ML estimates for known or invented materials (not first-principles results).

[ML-r2SCAN+rVV10 with HSE06 band edges] Si(111) [Fd-3m] on top of Nd2O3(0001) [P-3m1] (remark: 4f levels left out): band offset VBM(Si) − VBM(Nd2O3) = 3.08 eV
[ML-r2SCAN+rVV10] melt-quenched amorphous silicon zirconium barium oxide (Zr/(Si+Zr+Ba) = 0.32, Ba/(Si+Zr+Ba) = 0.13) (remark: a learned potential made the glass): formation energy = -3.25 eV/atom
[ML-r²SCAN] Al2CaSi2 [I4/mmm, no. 139], neutral vacant aluminum site, Al-rich: formation energy E_f = 0.80 eV
[ML-r²SCAN] SnSc2O5 [P2_1/c, no. 14], interchange of one Sc atom and one Sn atom, charge: 0: close anti-site pair energy = 0.39 eV
[an ML model of the study of adsorption in HSE06+D4 (starting from r2SCAN+rVV10's structures)] Ac10S19(111) surface [P4_2/n, no. 86]: ΔE_ads of S (HSE06-D4) = -0.28 eV
[ML-r2SCAN+rVV10] Cd2Zn2SeS3 [C2]: predicted band gap = 1.78 eV
[ML-r²SCAN] zinc thiogallate (ZnGa2S4) [Fd-3m, no. 227]: clamped-ion permittivity ε∞ computed with the r2SCAN functional = 6.94
[an ML model of a dielectric-dependent hybrid + spin-orbit coupling] La0.5Bi0.5Ga0.75In0.25O3–SrGeO3 heterointerface, (001) orientation, at the in-plane lattice constant of SrTiO3 (remark: this method failed a lab check): band offset VBM(La0.5Bi0.5Ga0.75In0.25O3) − VBM(SrGeO3) = 0.67 eV